BaIr3Zn2 (#191) by ML-r2SCAN => G-modulus 60 GPa
a-V2Si2O9 on GaN by ML-r2SCAN with hybrid band edges (remark: a learned potential made the glass; this method failed a lab check) => conduction band offset E_c(V2Si2O9) − E_c(GaN) 1.39 eV
Ce2Hf2O5S2 (#139) by ML-r2SCAN => effective mass of holes 6.5 m0
La12Ni6Hg (310) surface (#204) by ML-r2SCAN => meta-GGA (r2SCAN) adsorption energy for *H -0.94 eV
Na0.5Ag0.5Ta0.5Nb0.5O3/LaScO3 on LaAl0.25Sc0.75O3(001) by an ML model of a dielectric-dependent hybrid + SOC (remark: this method failed a lab check) => valence band offset E_v(Na0.5Ag0.5Ta0.5Nb0.5O3) − E_v(LaScO3) 0.55 eV
MgTiIrZn (Cmcm) by ML-r2SCAN, quasi-harmonic to first order => r²SCAN orientation-averaged coefficient of linear thermal expansion at 300 K 11.6 10⁻⁶/K
cubic LaTe (100)/cubic GaP (110) Schottky contact by ML-r2SCAN+rVV10 with HSE06 band edges (remark: this method failed a lab check) => electron barrier height 1.16 eV
BaZrO3 (#140), substitutional Nb impurity at the Zr site by ML-DD-RSH-CAM (remark: further charges may be stable) => (0/-) CTL above the VBM 5.02 eV
Zr3Hf2Ga3 (#193), neutral Ga vacancy, Ga-rich by ML-r2SCAN => formation enthalpy 3.40 eV
Mn5InAs4 (010) surface (#8) by ML-RPBE => DFT-RPBE adsorption energy E_ads of H -0.06 eV
CdGa30P30S (R3) by ML-r2SCAN => optical dielectric constant 9.3
MgAg2Br2Cl2 (Cmmm), interstitial Br by ML-r2SCAN with HSE06 band edges (remark: further charges may be stable) => (0/-) CTL above the VBM 1.28 eV
CeBe9CN6 (#65) by ML-r2SCAN => G-modulus 134 GPa
NaScO2 (C2/c) by ML-r2SCAN => static dielectric constant κ 15.3
Ti5GaGe2 (I4/mcm), (100) surface by ML-r2SCAN => electron work function 4.11 eV
a-Si0.47Ca0.24Zr0.2Y0.09O0.69N0.69 by ML-r2SCAN+rVV10 (remark: a learned potential made the glass) => mass density (ρ) 3.70 g/cm^3
a-Al2O3 with a crystalline Ta3Ru metal gate by ML-r2SCAN (remark: a learned potential made the glass) => work of separation with slabs frozen at the interface geometry 3.12 J m-2
Os (0001)/β-NaFeO2-structured MgSiN2 (010) by ML-r2SCAN+rVV10 (remark: this method failed a lab check) => ideal work of separation (W_sep) 2.30 J m-2
amorphous Ta85Zn15 oxide by ML-r2SCAN+rVV10 (remark: a learned potential made the glass) => mass density (ρ) 7.46 g/cm^3
TiZn2Mo7W14 (001) surface (#123) by ML-RPBE => DFT-RPBE adsorption energy E_ads of H -0.32 eV
a-(ZnO)0.55(GeO2)0.32(SiO2)0.13 by ML-r2SCAN+rVV10 (remark: a learned potential made the glass) => mass density (ρ) 4.63 g/cm^3
Ga (010)/ThH2-structured Pt2Si (101) by ML-r2SCAN+rVV10 (remark: this method failed a lab check) => ideal work of separation (W_sep) 2.45 J m-2
Ba2UVS6 (#12) by ML-r2SCAN => estimated bandgap 0.24 eV
Ge0.53125Si0.46875/Zn0.4375Mg0.5625S0.1875Se0.8125 heterojunction, coherently strained to (001)-oriented GaAs by ML-HSE06 + SOC (remark: this method failed a lab check) => conduction band offset E_c(Zn0.4375Mg0.5625S0.1875Se0.8125) − E_c(Si0.46875Ge0.53125) 0.30 eV